compound  space group  system  theory  result
Ca6CeW2N10  P63  at 300 kelvin  ML-r2SCAN  isotopically pure lattice thermal conductivity 2.61 W/(m K)
Lu2Hf3Sc3GaO15  Cm  at 300 K  ML-r2SCAN  isotopically pure lattice thermal conductivity 5.7 W/(m K)
Al2Sn2TeSe10  I-4  -  ML-r2SCAN+rVV10  mean lattice thermal conductivity with one isotope of each element at 300 K by the Boltzmann equation in r2SCAN 1.55 W/(m K)
RaCaSi2O6  I41/a  at 300 kelvin  ML-r2SCAN  isotopically pure lattice thermal conductivity 1.62 W/(m K)
Y3AlTe4Se2  Cmc21  temperature: 300  ML-r2SCAN+rVV10  mean lattice thermal conductivity with one isotope of each element at 300 K by the Boltzmann equation in r2SCAN 1.98 W/(m K)
Th2ZrO6  C2/c  temperature: 300  ML-r2SCAN  mean lattice thermal conductivity with one isotope of each element at 300 K by the Boltzmann equation in r2SCAN 5.6 W/(m K)
Ba2O(CN2)  R-3m  at 300 K  ML-r2SCAN  isotopically pure lattice thermal conductivity 2.28 W/(m K)
BiIn3(BO3)4  R-3c  at 300 kelvin  ML-r2SCAN  isotopically pure lattice thermal conductivity 5.2 W/(m K)